Machine-learning estimates, not calculations

corundum (Al2O3), complex formed by vanadium in an interstitial position and Se replacing O; ML-predicted HSE06; E_bind (energy cost of separating the pair) for (Se_O-vanadium_i) (q = +3) formed from Se_O (q = 0) + vanadium_i (q = +3) 0.54 eV
Si-I, interstitial Be atom in the first coordination shell of Pt substituting for Si; estimated HSE06; neutral-state association energy 1.22 eV
monoclinic ZrO2 (space group P21/c), interstitial F next to interstitial Mn; estimated HSE06; binding energy (positive if they attract) (Fermi level at the conduction band's bottom) 0.12 eV
3C-SiC, nearest-neighbor pair of Ga at a Si site and Be on the Si site; ML-predicted HSE06; energy gain upon Be_Si(0) + Ga_Si(0) → Be_Si–Ga_Si(0) 0.24 eV
monoclinic HfO2, first-neighbour pair formed by Ca occupying one Hf site and a single N interstitial; estimated HSE06; binding energy (positive if they attract) (Fermi level at the host's own trapped hole's level) 1.04 eV
wurtzite GaN, single H interstitial next to the Cl_i defect; surrogate HSE06; binding energy (positive if they attract) (Cl_i(-1) + H_i(+1) → Cl_i–H_i(0)) 1.45 eV